Output of a DFT surrogate for known or invented materials

ML-r2SCAN+rVV10 predicts that amorphous Ta52Hf35Ti13 oxide (remark: a learned potential made the glass) has a formation energy E_f of -3.3 eV atom⁻¹.